R$\bar{3}$c alumina (01$\bar{1}$2)/P$\bar{4}$m2 InGaAs$_2$ (001) [zincblende (100)] heterojunction by ML-r2SCAN+rVV10 with HSE06 band edges → valence offset (film less substrate) -3.9 eV
P-4m2 AlInAs2(112) [zincblende (110)] on Fm-3m CaF2(110) by ML-r2SCAN+rVV10 with HSE06 band edges → valence offset (film less substrate) 6.0 eV
ordered MgTe$_{0.5}$Se$_{0.5}$ (space group P6$_3$mc, #186), T = 300 K by ML-r2SCAN+rVV10 → isotopically pure lattice thermal conductivity 12 W/(m K)
MgRu6Ga5 (space group Immm), (013) surface by ML-r2SCAN → work function 4.4 eV
F$\bar{4}$3m indium antimonide (110)/P$\bar{3}$m1 SrMg$_2$As$_2$ (0001) heterojunction by ML-r2SCAN+rVV10 with HSE06 band edges → valence offset (film less substrate) 0.4 eV
Cu$_2$CrGeS$_4$ (space group I$\bar{4}$, #82) by ML-HSE06 → electronic permittivity 8
cubic Fr2PtCl6(111) surface (space group Fm-3m, #225), from the bulk band edges by ML-HSE06 → ionization energy 7.4 eV
amorphous La65Si29Ta6 oxide by ML-r2SCAN (remark: a learned potential made the glass) → formation energy -3.5 eV/atom
thallium (0001) deposited on lanthanum oxyorthosilicate (100) by ML-r2SCAN+rVV10 with HSE06 band edges → electron barrier 2.5 eV
MgPtPuO$_6$ (magnesium platinum plutonium oxide) (space group P$\bar{3}$1c, #163) by ML-r2SCAN → bulk modulus 138 GPa
crystalline Sn$_3$ReC$_4$/hafnium oxide stack, with 7 interfacial O atoms per nm² by ML-r2SCAN (remark: a learned potential made the glass) → unrelaxed work of separation 2.3 J/m²
aluminium (space group Im$\bar{3}$m, #229), single iron impurity atom by ML-r2SCAN → heat of solution from its element -0.5 eV
Fm$\bar{3}$m yttrium dodecaboride (110) on an I4/mcm Ba$_3$TiS$_5$ (001) substrate by ML-r2SCAN+rVV10 with HSE06 band edges (remark: this method failed a lab check) → electron barrier 0.7 eV
glassy tin-arsenic-antimony-tellurium (9 at.% Sn, 38 at.% As, 17 at.% Sb and 36 at.% Te) by ML-r2SCAN with HSE06's shift (remark: a learned potential made the glass; this method failed a lab check) → predicted Tauc gap 0.4 eV
glassy arsenic-selenium (36 at.% As and 64 at.% Se) by ML-r2SCAN+D3 (remark: a learned potential made the glass) → predicted gap without tail states 1.7 eV
Rb$_2$HfBr$_6$ (rubidium hafnium bromide) (space group P2$_1$/c, #14), Se$_{Br}$ defect by an ML model of the study of a defect (r2SCAN+rVV10, against HSE06's band edges, with one trapped carrier's self-interaction removed) (remark: further charges may be stable) → defect's formation energy in mid-gap, under the growth that favours it 1.0 eV